Properties predicted by machine learning for possibly hypothetical materials:

Compound  Symmetry  Method  Formation energy from the elements [eV atom⁻¹]
Al2In2GaIr3O12  P-1  ML-r2SCAN+U  -1.9